Predictions of a model fitted to DFT for known or invented materials.

Task: estimate the ML-r²SCAN result for Mn3Ni in P-4m2.
Answer: plasma frequency 3.19 eV